Every entry in this file is a machine-learned estimate of what the listed functional would return, not a calculated or measured result. Some random noise has been added.

ML-estimated r2SCAN segregation energy for one Mn atom in an interstitial position in the interfacial region of a-In0.9P0.1O1.6/Si(100) (remark: an idealized interface; a learned potential made the glass): about 0.05 eV.
Property: E_bind (> 0 is attractive) for neutral pair from neutral constituents; system: the Ru-W pair (Ruᵢ–Wᵢ) in quartz-type GeO₂; ML-estimated HSE06 value: 2.8 eV.
ML-estimated HSE06 predicts the binding energy (positive if they attract) (between neutral defects) for Cl_i–O_C in 4H-SiC to be about 4.8 eV.
For reference, the ML-estimated r²SCAN+rVV10 relaxed work of separation (impurity left on the energetically preferred surface) for the W(110)/AlF3(01-12) interface with an amount of N equivalent to 0.90 ML (remark: this method failed a lab check: a work of adhesion's change between two substrates) is 0.8 J m-2.
Going by ML-estimated r2SCAN, the minimum segregation energy (interface minus semiconductor interior, at the most favourable site) for one Li atom in an interstitial position at the interface between Mo2C and SiGe(100) (remark: an idealized interface) should be -1.3 eV.
Density functional theory with ML-estimated HSE06 puts the total binding energy (energy released on assembling the neutral cluster from isolated neutral defects) for a complex of one vacancy and two C and one B on adjoining lattice sites in silicon-I at 1.63 eV.
For Cu(001) on HfSiO4(101) with 1/3 ML of S between them (remark: this method failed a lab check: a work of adhesion's change between two substrates), the relaxed separation energy per unit area expected from ML-estimated r²SCAN+rVV10 is 0.57 J m-2.
Using ML-estimated HSE06, we find that the binding energy (positive if they attract) (between neutral defects) for Bi substituting for S neighboring P substituting for S (Bi(S)–P(S)) in zinc-blende ZnS is 1.29 eV.
The work of separation (relaxed, with the impurity staying on whichever surface gives the lower energy) for an overlayer of Mo(110) on ZrN(110) with an amount of C equivalent to 0.17 ML at the buried interface (remark: not checked against measurements), according to ML-estimated r2SCAN, is 3.1 J m-2.
In the ML-estimated HSE06 description of a pair made of the tungsten self-interstitial and tungsten-site ruthenium in 2H-WSe2 (#194), the pairing energy for neutral defects (positive = bound) is 2.6 eV.
System: one Se atom in place of a host Si atom placed at the Cr3Si (A15)-on-SiGe(100) interface (remark: an idealized interface); functional: ML-estimated r2SCAN; segregation energy (final minus initial energy as the dopant leaves the semiconductor interior for the best interface site): -1.8 eV.
Using ML-estimated HSE06, we find that the binding energy (positive if they attract) (between neutral defects) for the V_Ge-Br_Si complex in zinc-blende Si0.5Ge0.5 (ordered alloy phase) is 2.4 eV.
The ML-estimated r2SCAN prediction for the energy of segregation (dopant at the optimal interface site minus dopant in the semiconductor) of the Ag/Ge(100) interface with Sn on a host lattice site (remark: an idealized interface) is -0.38 eV.
With ML-estimated HSE06, the complex binding energy (neutral defects, > 0 is attractive) for the indium-hydrogen pair (In_{B}–H_{i}) in zinc-blende boron nitride is 0.99 eV.
